Estimated by a model fitted to DFT

We ran ML-estimated r2SCAN+rVV10 on P6/mmm YSi2(10-10) on P-3m1 Ag2F(10-10) and found that its work of separation is 2 J/m². We ran ML-estimated r2SCAN+rVV10 on Os(0001) deposited on PbO(001) (remark: this method failed a lab check: a work of adhesion's change between two substrates) and found that its work of separation is 1.1 J/m². We ran ML-estimated r2SCAN+rVV10 on Y(0001) on TiSi2(001) (C49 structure) (remark: this method has passed no lab check, and failed one on pairs that react) and found that its work of separation is 3 J/m². We ran ML-estimated r2SCAN+rVV10 on Pm-3m ScRh3(111) grown on P3121 AlPO4(0001) (remark: this method failed a lab check: work of separation) and found that its work of separation is 1.9 J/m².